Crystal & Space group & Theory & Distance to the next conduction band of its spin [eV] \\
\hline
CdMn3K3Br9Cl2 & P2_1/c & ML-r2SCAN+U+rVV10 & 0.3 \\
PuSr2Na3O6 & C2/m & ML-r2SCAN & 0.0 \\